ML estimates for known or invented materials (not calculations):

* Pd₂CuSr₃ [C2/c]: ML-r2SCAN minimum unscreened plasma frequency 2.29 eV
* Fe₃ZnMg₂ [Fmmm]: ML-r2SCAN minimum unscreened plasma frequency 3.68 eV
* Mg₂La₂Ca [Cmcm]: ML-r2SCAN minimum unscreened plasma frequency 1.70 eV
* Au₄Ba₂Si₃Ge [P-4m2]: ML-r2SCAN minimum unscreened plasma frequency 3.47 eV
* Pd₂NiCu₂In₄ [I4/mcm]: ML-r2SCAN minimum unscreened plasma frequency 5.86 eV
* ZnNiBa₆ [P-31c]: ML-r2SCAN minimum unscreened plasma frequency 1.25 eV
* MnNiRuTi [Pmmm]: ML-r2SCAN minimum unscreened plasma frequency 2.88 eV
* Al₂Pd₂La [I4/mmm]: ML-r2SCAN minimum unscreened plasma frequency 4.00 eV
* SnAgMg₆ [P4/mmm]: ML-r2SCAN minimum unscreened plasma frequency 6.17 eV
* TiTa3Fe4 [Pmmm]: ML-r2SCAN minimum unscreened plasma frequency 4.26 eV
* IrMnNi₂S₈ [Cmmm]: ML-r²SCAN+U minimum unscreened plasma frequency 1.69 eV
* Sn₄Co [I4/mmm]: ML-r2SCAN minimum unscreened plasma frequency 4.42 eV
* Sn₂Al₂Sr₃ [P-3]: ML-r2SCAN minimum unscreened plasma frequency 1.00 eV
* Ba2AlPd3AuO10 [P-6m2]: ML-r2SCAN minimum unscreened plasma frequency 0.61 eV
* ScZn₃Rh₄ [I4/mmm]: ML-r2SCAN minimum unscreened plasma frequency 5.27 eV
* NiHf₃C [Cmcm]: ML-r2SCAN minimum unscreened plasma frequency 2.04 eV
* CrVMn₂Ti₂B₄ [P4mm]: ML-r2SCAN minimum unscreened plasma frequency 1.94 eV
* IrPt₆Zr [P4/mmm]: ML-r2SCAN minimum unscreened plasma frequency 3.72 eV
* Bi₃La₂Sr [P-3m1]: ML-r²SCAN+rVV10 minimum unscreened plasma frequency 2.27 eV
* IrRh₄Cr [C2]: ML-r2SCAN minimum unscreened plasma frequency 3.89 eV
* Zn₈Ta₃ [C2/m]: ML-r2SCAN minimum unscreened plasma frequency 2.90 eV
* SnHfSc [P4/nmm]: ML-r2SCAN minimum unscreened plasma frequency 1.52 eV
* HfRuIn5 [P4/mmm]: ML-r2SCAN minimum unscreened plasma frequency 4.16 eV
* Cu3SiRuAu2 [I-4m2]: ML-r2SCAN minimum unscreened plasma frequency 3.67 eV